P12Se7Sr (space group R-3), for T = 300 K; ML-DFT (r2SCAN); κL (isotopically pure): 0.57 W/m-K
AcN (space group P6_3mc); ML-DFT (r2SCAN); isotope-pure κph at room temperature, averaged over directions (BTE, r2SCAN): 26.2 W/m-K
Si3As2 (space group P63/mmc); ML-DFT (r2SCAN); isotope-pure κph at room temperature, averaged over directions (BTE, r2SCAN): 45 W/m-K
O6RaRuTe (space group P312), for T = 300 K; ML-DFT (r2SCAN); κL (isotopically pure): 4.7 W/m-K
Y3BiO3 (space group C2/m), at 300 K; ML-DFT (r2SCAN); κL (isotopically pure): 2.14 W/m-K
S3SeSr4 (space group R-3m), for T = 300 K; ML-r²SCAN+rVV10; κL (isotopically pure): 8.2 W/m-K
CdIn2Te4 (space group I-4), for T = 300 K; ML-r²SCAN+rVV10; κL (isotopically pure): 2.74 W/m-K
GaO6ScZn3 (space group R3m); ML-DFT (r2SCAN); isotope-pure κph at room temperature, averaged over directions (BTE, r2SCAN): 21.8 W/m-K
Cs3Pb2RbSi2 (space group I-42d); ML-r²SCAN+rVV10; isotope-pure κph at room temperature, averaged over directions (BTE, r2SCAN): 0.262 W/m-K
N12P6SZn4 (space group I-43m), for T = 300 K; ML-DFT (r2SCAN); κL (isotopically pure): 31.1 W/m-K
Ba2O4Si (space group P2_1/m); ML-r²SCAN+rVV10; isotope-pure κph at room temperature, averaged over directions (BTE, r2SCAN): 1.42 W/m-K
Cs3PTe3 (space group R3m); ML-r²SCAN+rVV10; isotope-pure κph at room temperature, averaged over directions (BTE, r2SCAN): 0.293 W/m-K
Ca4Ge3O12Si (space group P-1), for T = 300 K; ML-DFT (r2SCAN); κL (isotopically pure): 4.2 W/m-K
AsF5 (space group C2/c), at 300 K; ML-r²SCAN+rVV10; κL (isotopically pure): 1.27 W/m-K
Cu2S4TiZn (space group I-4), temperature: 300; ML-r²SCAN+rVV10; isotope-pure κph at room temperature, averaged over directions (BTE, r2SCAN): 4.9 W/m-K
GdHI2 (space group P6_3/mmc); ML-r²SCAN+rVV10; isotope-pure κph at room temperature, averaged over directions (BTE, r2SCAN): 5.9 W/m-K
CaO9Si3Sr2 (space group P1), for T = 300 K; ML-DFT (r2SCAN); κL (isotopically pure): 1.98 W/m-K
C9H10AsNO4 (space group P-1); ML-DFT (r2SCAN); isotope-pure κph at room temperature, averaged over directions (BTE, r2SCAN): 1.49 W/m-K
Ba3Nd6O14Si (space group P4_332), for T = 300 K; ML-DFT (r2SCAN); κL (isotopically pure): 1.35 W/m-K
LiGeSbTe3 (space group P3m1), at 300 K; ML-r²SCAN+rVV10; κL (isotopically pure): 1.01 W/m-K
B15F19O21Sr5Zn2 (space group Pc), for T = 300 K; ML-DFT (r2SCAN); κL (isotopically pure): 1.04 W/m-K
As6CdSi3 (space group I-4m2); ML-DFT (r2SCAN); isotope-pure κph at room temperature, averaged over directions (BTE, r2SCAN): 5.8 W/m-K
BaBi4Si3O13 (space group P63), temperature: 300; ML-DFT (r2SCAN); isotope-pure κph at room temperature, averaged over directions (BTE, r2SCAN): 0.95 W/m-K
Li2GdYTe4 (space group Pc); ML-DFT (r2SCAN); isotope-pure κph at room temperature, averaged over directions (BTE, r2SCAN): 1.90 W/m-K